ML-r²SCAN+U gives Ca12Y7Mn15FeO40 [Cm] an electron density of states mass of 0.77 m_e.